cubic GaAs(110)/cubic GaSb(110) interface / ML-r²SCAN+rVV10 with HSE06 band edges / valence-band edge of GaAs above that of GaSb -0.40 eV
cubic pyrochlore Ca2Ta2O7(110)/cubic antiperovskite K3OI(110) interface / ML-r²SCAN+rVV10 with HSE06 band edges / valence-band edge of Ca2Ta2O7 above that of K3OI -1.38 eV
cubic ZnFe2O4(110)/tetragonal CuInS2(101) interface / ML-r²SCAN+rVV10 with HSE06 band edges / valence-band edge of ZnFe2O4 above that of CuInS2 -1.28 eV
monoclinic Ga2O3(100)/chalcopyrite CuBS2(101) interface / ML-r²SCAN+rVV10 with HSE06 band edges / valence-band edge of Ga2O3 above that of CuBS2 -2.82 eV